Surrogate-model predictions

P63/mmc NiSb(10-10) on Pm-3m TmMg(110)
functional: surrogate r2SCAN+rVV10
ideal work of separation (W_sep): 2.81 J/m2

Co2FeAl (111) [Fm-3m] on SrMg2As2 (0001) [P-3m1]
functional: surrogate r2SCAN+rVV10
remark: this method failed a lab check: work of separation
ideal work of separation (W_sep): 1.53 J/m2

Ti2InN (0001) [P63/mmc] on Ti (0001) [P63/mmc]
functional: surrogate r2SCAN+rVV10
ideal work of separation (W_sep): 4.53 J/m2

Im-3m Nb(110) on I41/amd Mo2N(101)
functional: surrogate r2SCAN+rVV10
ideal work of separation (W_sep): 4.73 J/m2

CuSe2 (010) [Pnnm] on BiGaO3 (001) [Pcca]
functional: surrogate r2SCAN+rVV10
remark: this method failed a lab check: work of separation
ideal work of separation (W_sep): 0.53 J/m2

PdCu3 (110) [Pm-3m] on K2S (111) [Fm-3m]
functional: surrogate r2SCAN+rVV10
remark: this method failed a lab check: work of separation
ideal work of separation (W_sep): 0.81 J/m2

Al (110) [Fm-3m] on Ca3WO6 (10-1) [P21/c]
functional: surrogate r2SCAN+rVV10
remark: this method failed a lab check: work of separation
ideal work of separation (W_sep): 1.62 J/m2

Pm-3n V3Ge(100) on Fm-3m Ni(111)
functional: surrogate r2SCAN+rVV10
ideal work of separation (W_sep): 4.39 J/m2

PbI2 (0001) [P63mc] on KBiS2 (10-14) [R-3m]
functional: surrogate r2SCAN+rVV10
ideal work of separation (W_sep): 0.24 J/m2

ZrAl3 (001) [I4/mmm] on IrO2 (110) [P42/mnm]
functional: surrogate r2SCAN+rVV10
ideal work of separation (W_sep): 4.17 J/m2

Li (110) coating on TaB (111) (CrB structure)
functional: surrogate r2SCAN+rVV10
remark: this method has passed no lab check, and failed one on pairs that react
separation work: 2.28 J/m2

YGe3 (021) [Cmcm] on BeTe (110) [F-43m]
functional: surrogate r2SCAN+rVV10
remark: this method failed a lab check: work of separation
ideal work of separation (W_sep): 0.84 J/m2

YNi2 (100) [Fd-3m] on NbAs2 (20-1) [C2/m]
functional: surrogate r2SCAN+rVV10
ideal work of separation (W_sep): 2.99 J/m2

Tc (10-11) [P63/mmc] on VN (100) [Fm-3m]
functional: surrogate r2SCAN+rVV10
ideal work of separation (W_sep): 3.2 J/m2

ThIr5 (10-10) [P6/mmm] on Ca (100) [Fm-3m]
functional: surrogate r2SCAN+rVV10
ideal work of separation (W_sep): 3.17 J/m2

CoB (001) [Pnma] on NbN (100) [Fm-3m]
functional: surrogate r2SCAN+rVV10
ideal work of separation (W_sep): 3.13 J/m2

I4/mmm In(101) on Pbcn BiVO4(001)
functional: surrogate r2SCAN+rVV10
remark: this method failed a lab check: work of separation
ideal work of separation (W_sep): 0.62 J/m2

Au (110) [Fm-3m] on ScSb (100) [Fm-3m]
functional: surrogate r2SCAN+rVV10
ideal work of separation (W_sep): 1.7 J/m2

I41/amd Sn(101) on P63/mmc RhTe(10-10)
functional: surrogate r2SCAN+rVV10
ideal work of separation (W_sep): 1.26 J/m2

MnAl (001) [P4/mmm] on CdSe (10-10) [P63mc]
functional: surrogate r2SCAN+rVV10
remark: this method failed a lab check: work of separation
ideal work of separation (W_sep): 1.37 J/m2

CuAu (001) [P4/mmm] on ZrH2 (101) [I4/mmm]
functional: surrogate r2SCAN+rVV10
ideal work of separation (W_sep): 2.73 J/m2

IrF3 (0001) [R-3c] on GaF3 (0001) [R-3c]
functional: surrogate r2SCAN+rVV10
ideal work of separation (W_sep): 2.89 J/m2

Pm-3m TiRu(110) on P-62m Pt2Ge(10-11)
functional: surrogate r2SCAN+rVV10
ideal work of separation (W_sep): 4.21 J/m2

V (110) coating on TiO2 (001) (brookite structure)
functional: surrogate r2SCAN+rVV10
remark: this method failed a lab check: a work of adhesion's change between two substrates
separation work: 2.86 J/m2